Learned estimates of DFT results for possibly hypothetical materials (not simulated directly).

compound & symmetry & case & functional & remark & result \\
\hline
tetragonal RuNiHf2Sb2 & I-42d, #122 & - & ML-r²SCAN & - & predicted band-gap energy 0.66 eV \\
amorphous Si0.52Sr0.48O1.087N0.289 & - & - & ML-HSE06 & a learned potential made the glass & predicted band gap (tail states included) 4.07 eV \\
Rb5Zr4F21 & P21 & - & ML-r²SCAN & - & electron band mass 21.5 m0 \\
monoclinic AlMg11Y & C2/m, #12 & - & ML-r²SCAN & without LO-TO splitting & highest phonon wavenumber at q = 0 (without LO–TO splitting) 350 cm⁻¹ \\
TaTi4MnN4 & R-3m & - & ML-r2SCAN, quasi-harmonic to first order & - & r2SCAN-calculated average linear thermal expansivity at T = 300 K 7.6 ppm/°C \\
V3Pt in contact with β-Ga2O3(100) & - & - & ML-r²SCAN & - & energy per unit interface area 0.27 J/m² \\
monoclinic Ga6AuRu (010) surface & C2/m, #12 & - & ML-r2SCAN+rVV10 & - & surface energy γ 1.20 J/m² \\
trigonal Bi2Zn2Ca & P-3m1, #164 & - & ML-r²SCAN & - & room-temperature resistivity 61 μΩ cm \\
rossite CaV2O6·4H2O & - & - & ML-r²SCAN & - & ε_inf 3.02 \\
Fe6Nb & R-3m & (11-26) surface & ML-r²SCAN & - & work function φ 3.98 eV \\
Cu2ScPt3(AsO4)6 & P1 & - & ML-r2SCAN+U & - & shear modulus G 40.5 GPa \\
tetragonal Al2BiO5 & P4/mmm, #123 & - & ML-r2SCAN+rVV10 & - & plasma frequency ω_p 2.77 eV \\
monoclinic HfGe11N16 (010) surface & Pm, #6 & - & ML-r²SCAN & - & surface energy γ 1.82 J/m² \\
monoclinic NpY3Na3S8 & P21/c, #14 & (Np_Na + Na_Np) defect complex, charge: 0 & ML-r2SCAN+rVV10 & - & formation energy of a close antisite pair 1.23 eV \\
hexagonal Al9Fe2Ra (0001) surface & P6/mmm, #191 & - & ML-r²SCAN & - & work function φ 3.16 eV \\
amorphous Fe59Nb27Zn14 & - & - & ML-r²SCAN & a learned potential made the glass & density 8.06 g cm⁻³ \\
amorphous 69.8HfO2·24.3SrO·5.8Lu2O3 & - & - & ML-r2SCAN+rVV10 & a learned potential made the glass & density 8.17 g cm⁻³ \\
orthorhombic Zn2HgS3 & Fdd2, #43 & Br on the S site, at the chemical potential limit most favorable to the defect & ML-r2SCAN with HSE06 band edges & further charges may be stable & defect formation energy E^f for a mid-gap Fermi level 0.34 eV \\
Bi2In4O9(100) [Pbam] contacted by ZrC(100), coincidence cell 3 & - & - & ML-r2SCAN+rVV10 with HSE06 band edges & this method failed a lab check & electron injection barrier 1.37 eV \\
cubic Co2Al2NbHfLi2 & F-43m, #216 & - & ML-HSE06 & - & predicted band-gap energy 0.37 eV \\
CoNi5Pt2 & C2/m & (20-1) surface & an ML model of the study of adsorption in HSE06 (starting from r2SCAN's structures) & - & HSE06 adsorption energy of Cl -1.21 eV \\
junction between SrHfxTi1−xO3 (x = 0.25) and KxAg1−xNbO3 (x = 0.5) on a (001) NaTaO3 substrate & - & - & an ML model of a dielectric-dependent hybrid + spin-orbit coupling & this method failed a lab check & conduction band offset of the second layer with respect to the first layer -0.66 eV \\
Y4Cu6MnS10 & P-1 & - & ML-r²SCAN & - & electronic dielectric permittivity ε_el (r2SCAN meta-GGA) 8.1 \\
Sc2FeRu5B2 & P4/mbm & (110) surface & ML-r²SCAN & - & r2SCAN-calculated fluorine adsorption energy ΔE_F -2.03 eV \\